monoclinic ZnTlSbSe$_3$ (111) surface (space group No. 14) by ML-r2SCAN+rVV10 -> ionization energy 5.18 eV
tetragonal AlGaSrS$_4$ (100) surface (space group No. 125) by ML-r²SCAN -> ionization energy 6.69 eV
hexagonal TiBaSe$_3$ (11-20) surface (space group No. 185) by ML-r²SCAN -> ionization energy 4.65 eV
rhombohedral ordered CaTe$_{0.75}$S$_{0.25}$ (11-20) surface (space group No. 160) by ML-r2SCAN+rVV10 -> ionization energy 5.29 eV
Ge3CO8 (space group Immm), (010) surface by ML-r²SCAN -> ionization energy 8.02 eV
tetragonal MgCu$_2$GeTe$_4$ (001) surface (space group No. 121) by ML-r²SCAN -> ionization energy 4.93 eV
monoclinic BiThLaI$_2$O$_4$ (10-1) surface (space group No. 11) by ML-r2SCAN+rVV10 -> ionization energy 5.94 eV
monoclinic BiLa$_7$O$_{12}$ (11-1) surface (space group No. 15) by ML-r²SCAN -> ionization energy 4.50 eV
Zr3N4 (space group Pnma), (100) surface by ML-r2SCAN+rVV10 -> ionization energy 5.65 eV
tetragonal AlInMgS$_4$ (110) surface (space group No. 91) by ML-r2SCAN+rVV10 -> ionization energy 6.18 eV
rhombohedral Cs$_2$PbSe$_2$O$_6$ (0001) surface (space group No. 166) by ML-r²SCAN -> ionization energy 3.99 eV
monoclinic Hf$_3$Li$_2$NaN$_5$ (010) surface (space group No. 8) by ML-r2SCAN+rVV10 -> ionization energy 3.86 eV
Cs2ZrAs2 (space group Ibam), (010) surface by ML-r²SCAN -> ionization energy 2.25 eV
trigonal Zn$_2$BaN$_2$ (0001) surface (space group No. 164) by ML-r²SCAN -> ionization energy 3.15 eV
orthorhombic MnLuRbSe$_3$ (010) surface (space group No. 63) by ML-r²SCAN -> ionization energy 2.93 eV
monoclinic IrCoKS$_3$ (10-1) surface (space group No. 11) by ML-r²SCAN -> ionization energy 3.59 eV